Surrogate-model predictions for real and hypothetical materials

[ML-HSE06] Sr₄Ca₂Ac₃Gd₃O₁₈ (C2/c): predicted min. direct gap (incl. SOC) = 4.51 eV